Surrogate-model predictions

At the ML-HSE06 level, the scandium–vacancy complex (Sc_Ge–v_Ge) in zincblende Si₀.₅Ge₀.₅ (modeled as an ordered alloy) shows a binding energy E_b (E_F at the CBM, energy cost of separating the pair) of 0.16 eV.

According to ML-estimated HSE06, the niobium–sulfur complex (Nb_Sn–S_O) in α-tin monoxide has a binding energy E_b ((Nb_Sn-S_O)⁺ from Nb_Sn⁺ + S_O⁰, energy cost of separating the pair) of 0.03 eV.

According to ML-estimated HSE06, the carbon–sodium complex (C_O–Naᵢ) in alpha-alumina has a binding energy E_b ((C_O-Naᵢ)⁺ from C_O⁰ + Naᵢ⁺, energy cost of separating the pair) of 0.4 eV.

According to ML-estimated HSE06, the beryllium–yttrium complex (Be_Ga–Y_Ga) in gallium nitride has a binding energy E_b (neutral pair from neutral constituents, energy cost of separating the pair) of 0.36 eV.

At the surrogate HSE06 level, the phosphorus–manganese complex (P_In–Mnᵢ) in c-indium oxide shows a binding energy E_b ((P_In-Mnᵢ)⁺ from P_In⁺ + Mnᵢ⁰, energy cost of separating the pair) of 1.56 eV.

According to surrogate HSE06, the tellurium–zirconium complex (Te_O–Zr_Hf) in ferroelectric orthorhombic hafnium oxide has a binding energy E_b ((Te_O-Zr_Hf)²⁺ from Te_O²⁺ + Zr_Hf⁰, energy cost of separating the pair) of 0.17 eV.

According to ML-estimated HSE06, the chlorine–sulfur complex (Cl_C–S_C) in 4H-silicon carbide has a binding energy E_b ((Cl_C-S_C)⁵⁺ from Cl_C³⁺ + S_C²⁺, energy cost of separating the pair) of -2.42 eV.

According to ML-estimated HSE06, the phosphorus–strontium complex (P_O–Sr_Be) in alpha-beryllium oxide has a binding energy E_b ((P_O-Sr_Be)⁺ from P_O⁺ + Sr_Be⁰, energy cost of separating the pair) of 1.71 eV.

At the ML-estimated HSE06 level, Ge on Mg's site next to O on Mg's site in MgO (Fm-3m) shows a binding energy E_b ((Ge_Mg-O_Mg)⁻ from Ge_Mg⁰ + O_Mg⁻, energy cost of separating the pair) of 2.5 eV.

According to surrogate HSE06, the carbon–rhenium complex (C_N–Re_Si) in sinoite (disilicon dinitride oxide) has a binding energy E_b (neutral pair from neutral constituents, energy cost of separating the pair) of 2.05 eV.

According to ML-HSE06, the barium–niobium complex (Ba_C–Nb_C) in diamond (carbon) has a binding energy E_b ((Ba_C-Nb_C)⁰ from Ba_C⁻ + Nb_C⁺, energy cost of separating the pair) of 4.37 eV.

According to ML-HSE06, Hf on Ge's site next to interstitial Cr in α-quartz GeO2 (P3121) has a binding energy E_b ((Hf_Ge-Crᵢ)⁰ from Hf_Ge⁰ + Crᵢ⁰, energy cost of separating the pair) of 0.49 eV.

At the ML-predicted HSE06 level, the selenium–manganese complex (Se_Si–Mnᵢ) in silicon shows a binding energy E_b (E_F at the CBM, energy cost of separating the pair) of 1.05 eV.

At the surrogate HSE06 level, a vacancy of La next to interstitial K in hexagonal La2O3 (P-3m1) shows a binding energy E_b (neutral pair from neutral constituents, energy cost of separating the pair) of 5.65 eV.

At the surrogate HSE06 level, the selenium–titanium complex (Se_P–Ti_Ga) in gallium phosphide shows a binding energy E_b (neutral pair from neutral constituents, energy cost of separating the pair) of 1.14 eV.

According to surrogate HSE06, Ga on B's site next to interstitial F in h-BN (P63/mmc) has a binding energy E_b ((Ga_B-Fᵢ)⁻ from Ga_B⁰ + Fᵢ⁻, energy cost of separating the pair) of 0.88 eV.

According to estimated HSE06, the vacancy–copper complex (v_O–Cuᵢ) in beta-gallium oxide (C2/m, monoclinic) has a binding energy E_b (E_F at midgap, energy cost of separating the pair) of -0.21 eV.

At the ML-estimated HSE06 level, Ba on Ga's site next to interstitial F in InGaZnO4 (P2/m) (an ordered alloy) shows a binding energy E_b ((Ba_Ga-Fᵢ)²⁻ from Ba_Ga⁻ + Fᵢ⁻, energy cost of separating the pair) of 0.4 eV.

At the ML-predicted HSE06 level, the lithium–fluorine complex (Li_B–Fᵢ) in cubic boron arsenide (F-43m, cubic) shows a binding energy E_b ((Li_B-Fᵢ)³⁻ from Li_B²⁻ + Fᵢ⁻, energy cost of separating the pair) of -0.36 eV.

According to estimated HSE06, the boron–nitrogen complex (B_Si–Nᵢ) in alpha-quartz silica has a binding energy E_b ((B_Si-Nᵢ)⁰ from B_Si⁻ + Nᵢ⁺, energy cost of separating the pair) of 2.75 eV.

At the ML-HSE06 level, the lithium–antimony complex (Li_Zr–Sb_Zr) in m-zirconia shows a binding energy E_b ((Li_Zr-Sb_Zr)⁰ from Li_Zr⁻ + Sb_Zr⁺, energy cost of separating the pair) of 0.52 eV.

According to ML-estimated HSE06, the phosphorus–tantalum complex (P_Te–Ta_Cd) in cadmium telluride has a binding energy E_b ((P_Te-Ta_Cd)⁰ from P_Te⁻ + Ta_Cd⁺, energy cost of separating the pair) of 0.5 eV.

At the surrogate HSE06 level, S on O's site next to interstitial Be in cubic Y2O3 (Ia-3) shows a binding energy E_b ((S_O-Beᵢ)⁶⁺ from S_O⁴⁺ + Beᵢ²⁺, energy cost of separating the pair) of -1.8 eV.

According to ML-estimated HSE06, the carbon–silicon complex (C_O–Si_Al) in rhombohedral lanthanum aluminate has a binding energy E_b (neutral pair from neutral constituents, energy cost of separating the pair) of 3.11 eV.

According to ML-estimated HSE06, the carbon–zinc complex (C_Ti–Zn_Ti) in rutile (titanium dioxide) has a binding energy E_b ((C_Ti-Zn_Ti)²⁺ from C_Ti²⁺ + Zn_Ti⁰, energy cost of separating the pair) of 0.9 eV.

At the ML-HSE06 level, the lithium–silicon complex (Li_Ca–Si_Ca) in alpha-calcium fluoride shows a binding energy E_b ((Li_Ca-Si_Ca)³⁻ from Li_Ca⁻ + Si_Ca²⁻, energy cost of separating the pair) of -0.27 eV.

At the ML-estimated HSE06 level, the vacancy–chromium complex (v_Al–Crᵢ) in aluminum nitride shows a binding energy E_b ((v_Al-Crᵢ)²⁻ from v_Al³⁻ + Crᵢ⁺, energy cost of separating the pair) of 3.81 eV.

According to ML-estimated HSE06, the silver–vacancy complex (Ag_Zn–v_O) in zinc oxide has a binding energy E_b ((Ag_Zn-v_O)²⁺ from Ag_Zn⁰ + v_O²⁺, energy cost of separating the pair) of 0.74 eV.

According to ML-estimated HSE06, O on N's site next to interstitial vanadium (V, which isn't a vacancy) in β-Si3N4 (P63/m) has a binding energy E_b ((O_N-vanadiumᵢ)³⁺ from O_N⁺ + vanadiumᵢ²⁺, energy cost of separating the pair) of -1.59 eV.

At the ML-estimated HSE06 level, the potassium–nickel complex (Kᵢ–Niᵢ) in indium phosphide shows a binding energy E_b ((Kᵢ-Niᵢ)²⁺ from Kᵢ⁺ + Niᵢ⁺, energy cost of separating the pair) of -0.23 eV.

At the ML-predicted HSE06 level, the germanium–hydrogen complex (Ge_Ga–Hᵢ) in CuAu-I ordered In₀.₅Ga₀.₅As (modeled as an ordered alloy) shows a binding energy E_b (neutral pair from neutral constituents, energy cost of separating the pair) of 0.05 eV.

At the ML-predicted HSE06 level, the tin–tellurium complex (Sn_Mo–Te_S) in 2H-molybdenum disulfide (P6₃/mmc, hexagonal) shows a binding energy E_b ((Sn_Mo-Te_S)⁻ from Sn_Mo⁻ + Te_S⁰, energy cost of separating the pair) of 0.09 eV.